Formula, Symmetry, Case, Method, Remark, Result
Zn4B2O7, #5, (101) surface, ML-r2SCAN, -, specific surface energy 0.88 J m-2
a-B0.6La0.22Mg0.11Si0.07O1.48, -, -, ML-r2SCAN, a learned potential made the glass, zero-frequency dielectric constant 9.3
Bi2SeS2, #150, -, ML-r2SCAN, -, predicted E_gap 1.27 eV
Zn2Nb2Lu, #127, "Lu_Nb + Nb_Lu antisite pair, charge: 0", ML-r2SCAN, -, site-exchange energy for two neighboring atoms 1.00 eV
Al4Co2Se, #166, (0001) surface, ML-r2SCAN, -, work function φ 5.21 eV
NbAu3Te4, #215, Mn incorporated on the Nb sublattice, ML-r2SCAN+rVV10 with HSE06 band edges, further charges may be stable, E(+1/0) - E_VBM 0.12 eV
InZn2Co, #4, (10-1) surface, ML-r2SCAN, -, work function φ 4.27 eV
Ni3Zn4MgLu2Y6O24, #62, -, ML-HSE06, -, high-frequency dielectric constant ε_∞ 5.87
MoPa2O8, #12, -, ML-r2SCAN, -, effective hole mass 2.09 m_e
CdKCsCl4, #107, -, ML-HSE06, -, predicted E_gap 4.58 eV
Co host with Bi solute at T = 600 K, -, -, ML-r2SCAN, -, grain boundary segregation free energy -1.06 eV
fluorite-structured CdF2(110) with a Ga(010) overlayer, -, -, ML-r2SCAN+rVV10 with HSE06 band edges, -, Schottky barrier height for electrons 0.24 eV